the hexagonal CdSe(10$\bar{1}$0)/SnTe(110) heterojunction was studied in ML-r2SCAN+rVV10 with HSE06 band edges, where its valence offset (film less substrate) equals -1.5 eV.
Within ML-r2SCAN with HSE06 band edges, Sb on Sn's site in ZnSnO3 [R3c] (in the growth that favours it most) (remark: further charges may be stable) is found to have a formation energy with Fermi level in mid gap of -1.5 eV.
BiRhSe [Pbca] was studied in ML-hybrid DFT (HSE06), where its estimated band gap equals 0.7 eV.
Within ML-r2SCAN+rVV10, NbSe$_2$(0001)/Zn$_2$V$_2$O$_7$(111) (remark: this method failed a lab check) is found to have a work of separation of 0.3 J/m².
Within ML-r2SCAN+rVV10, the CoAl(110)/rutile-structured SiO$_2$(100) interface (remark: this method failed a lab check) is found to have a work of separation of 0.3 J/m².
BrPtSb [Pca2$_1$] was studied in ML-DFT (r2SCAN), where its static dielectric constant equals 20.
Within ML-r2SCAN+rVV10, the Ni(001)/ZrC(110) interface (remark: this method failed a lab check) is found to have a work of separation of 4.5 J/m².
Ga–As–Se glass (13 at.% Ga, 19 at.% As and 68 at.% Se) was studied in ML-hybrid DFT (HSE06) (remark: a learned potential made the glass), where its estimated gap without tail states equals 2.0 eV.
Within ML-r2SCAN+rVV10, Mg$_{0.42}$P$_{0.34}$B$_{0.24}$O$_x$ glass (remark: a learned potential made the glass) is found to have a formation energy of -2.7 eV/atom.
Within ML-RPBE, Mn$_5$NbV$_4$(100) surface [P4/mmm] is found to have an adsorption energy of H by RPBE of -0.6 eV.
Al$_2$CZn(100) surface [Pm] was studied in ML-DFT (r2SCAN), where its surface energy equals 1.0 J/m2.
MgO$_3$Sn$_2$ [Pnna] was studied in ML-DFT (r2SCAN), where its hole mass equals 0.7 m_e.
BaO$_3$Sr$_2$(01$\bar{1}$1) surface [P$\bar{3}$m1] was studied in ML-r2SCAN+U, where its surface energy equals 0.6 J/m2.
Within ML-r2SCAN, quasi-harmonic to first order, Fe$_2$P$_3$ [P4/mmm] is found to have a mean linear thermal expansion at 300 K by r2SCAN of 7 10⁻⁶/K.
A neutral vacant Ba site ($\mathrm{Va_{Ba}}$) in AuBaIn$_6$ [P4/mmm] (barium-rich environment) was studied in ML-DFT (r2SCAN), where its formation energy equals 3.1 eV.
Within ML-r2SCAN+rVV10, As$_3$Bi$_2$Cs$_2$NpS$_3$ [P1] is found to have an electron effective mass of 1.0 m_e.
Au$_2$PdSn$_4$(01$\bar{1}$3) surface [P3m1] was studied in ML-DFT (r2SCAN), where its surface energy equals 0.7 J/m2.
Within ML-DFT (r2SCAN), Ni$_3$Te$_4$(01$\bar{1}$2) surface [R$\bar{3}$] is found to have a work function of 4.8 eV.
Br$_6$Cl$_2$H$_2$PdPu [P$\bar{1}$] was studied in ML-r2SCAN+rVV10, where its electron effective mass equals 15 m_e.
Within ML-DFT (r2SCAN), ClIn$_3$Zn [I4mm] is found to have a plasma frequency of 4.9 eV.
Within an ML model of a dielectric-dependent hybrid + SOC, a Sr$_{0.5}$Pb$_{0.5}$Hf$_{0.75}$Sn$_{0.25}$O$_3$/Ba$_{0.5}$Pb$_{0.5}$Hf$_{0.5}$Ti$_{0.5}$O$_3$ heterostructure, (001) orientation, at the in-plane lattice constant of Na$_{0.5}$Ag$_{0.5}$SbO$_3$ (remark: this method failed a lab check) is found to have a hole barrier from the first layer into the second of 0.1 eV.
Within ML-DFT (r2SCAN), Cd$_2$S$_3$SeZn$_2$ [I$\bar{4}$m2] is found to have a bulk modulus of 66 GPa.
In vacancy in BeInPO4 [Pna21] was studied in ML-DD-RSH-CAM (remark: further charges may be stable), where its transition level above valence band (+1/0) equals 0.7 eV.
Within ML-DFT (r2SCAN), K$_3$O$_7$Si$_2$Sm(0001) surface [P6$_3$/mcm] (from the bulk band edges) (remark: 4f levels left out) is found to have an ionization potential of 4.3 eV.